Machine-learning estimates for real and hypothetical materials (not calculations)

Compound; Symmetry; System; Functional; Remark; Result
bismuth zirconium oxide (Bi₂ZrO₅); P6̄, hexagonal; -; ML-r²SCAN; without LO-TO splitting; top zone-centre optical mode 681 cm⁻¹
amorphous Ga–Sb–Te–Se (26 at.% Ga, 6 at.% Sb, 39 at.% Te and 29 at.% Se); -; -; ML-r2SCAN+D3; a learned potential made the glass; estimated gap without tail states 1.23 eV
ScRu4P2; P42/mnm; neutral Ru vacancy, Ru-rich; ML-r²SCAN; -; defect formation energy 1.01 eV
Sc-Rh-Pd-Bi compound ScRhPd₃Bi₃; Pmm2, orthorhombic; -; ML-r2SCAN+rVV10; -; estimated E_gap 0.00 eV
InGa3O6; C2/m; -; ML-HSE06; -; estimated E_gap 3.74 eV
Zn28GaAg4Pd3Au9; Pm; -; ML-r²SCAN; -; modulus of rigidity (G) 32.1 GPa
AlN/InₓAl₁₋ₓN (x = 0.1875), strained to Al₀.₃₇₅Ga₀.₆₂₅N (0001); -; -; ML-HSE06 + SOC; this method failed a lab check; valence-band offset (AlN minus In₀.₁₈₇₅Al₀.₈₁₂₅N) -0.32 eV
InₓGa₁₋ₓAs (x = 0.6875)/Hg₀.₃₇₅Zn₀.₀₆₂₅Mg₀.₅₆₂₅Se, strained to Hg₀.₆₂₅Cd₀.₃₇₅S (001); -; -; ML-HSE06 + SOC; this method failed a lab check; valence-band offset (In₀.₆₈₇₅Ga₀.₃₁₂₅As minus Hg₀.₃₇₅Zn₀.₀₆₂₅Mg₀.₅₆₂₅Se) 0.93 eV
Fm-3m Rb2S(111) on I4/mmm Ca4Sb2O(001); -; -; ML-r2SCAN+rVV10 with HSE06 band edges; -; valence-band offset (Rb₂S minus Ca₄Sb₂O) -1.90 eV
tantalum aluminum nitride (Ta₃AlN₆); P2/m, monoclinic; neutral N vacancy defect, nitrogen-rich environment; ML-r²SCAN; -; defect formation energy 1.82 eV
calcium oxide; P6₃/mmc, hexagonal; (0001) surface plane; ML-r²SCAN; -; ionization energy 4.52 eV
W4Pt5Cu; P4/mmm; (100) surface; ML-PBEsol; -; work function φ 4.83 eV